Learned estimates of DFT results for real and hypothetical materials (not simulated directly).

Calculations on the Y-Pt-Mg compound YPtMg$_2$ (Cmcm) with ML-r2SCAN yield a Fermi-level DOS including spin-orbit effects of 0.560 per eV per atom.
Calculations on the barium nickel tungsten silicide BaNiW$_2$Si (I4mm) with ML-r2SCAN yield a Fermi-level DOS including spin-orbit effects of 0.532 per eV per atom.
Calculations on the Hf-In-Pb compound Hf$_2$In$_2$Pb (Cmcm) with ML-r2SCAN yield a Fermi-level DOS including spin-orbit effects of 0.510 per eV per atom.
Calculations on the Zr-Ti-Sn compound ZrTi$_5$Sn$_3$ (P6$_3$/mcm) with ML-r2SCAN yield a Fermi-level DOS including spin-orbit effects of 0.485 per eV per atom.
With ML-r2SCAN, we obtain for the zirconium copper nickel arsenide Zr$_4$CuNiAs$_2$ (Pm) a Fermi-level DOS including spin-orbit effects of 0.626 per eV per atom.
Calculations on the Fe-Cr-Pt compound Fe$_4$Cr$_5$Pt (P4/mmm) with ML-r2SCAN yield a Fermi-level DOS including spin-orbit effects of 0.80 per eV per atom.
Calculations on the lanthanum iridium aluminum silicide La$_2$Ir$_3$Al$_4$Si$_2$ (Cmmm) with ML-r2SCAN yield a Fermi-level DOS including spin-orbit effects of 0.451 per eV per atom.
Calculations on the Zr-Al compound ZrAl$_2$ (P6$_3$/mmc) with ML-r2SCAN yield a Fermi-level DOS including spin-orbit effects of 0.252 per eV per atom.
Calculations on Al$_2$P$_3$Ir$_3$PdF$_3$ (P1) with ML-r2SCAN yield a Fermi-level DOS including spin-orbit effects of 0.195 per eV per atom.
Calculations on IrRuRhPd (Pmmm) with ML-r2SCAN yield a Fermi-level DOS including spin-orbit effects of 1.07 per eV per atom.
With ML-r2SCAN, we obtain for Ba8Rh2Au3 (C2/m) a Fermi-level DOS including spin-orbit effects of 0.576 per eV per atom.
Calculations on CuInGeTe3 (Cmcm) with ML-r²SCAN+rVV10 yield a Fermi-level DOS including spin-orbit effects of 0.293 per eV per atom.